junction between HgCdSe (Hg fraction 0.1875) and InP (substrate: InP(001)) by ML-HSE06+SOC (remark: this method failed a lab check) -> VBM of the first layer relative to the second layer -0.07 eV